# ML estimates for known or invented materials

ZrSrGe2O7 [C2] by ML-r2SCAN (remark: without LO-TO splitting) -> highest zone-center phonon frequency 886 cm⁻¹
V3Pt on AlGaN2(0001) by ML-r2SCAN -> interface energy 1.01 J/m²
AcNaFr2Cl6 [Fm-3m] by ML-r2SCAN+rVV10 -> mean electron effective mass 0.38 electron masses
BiTl3Al4F24 [P-1] by ML-r2SCAN+rVV10 -> mean electron effective mass 1.05 electron masses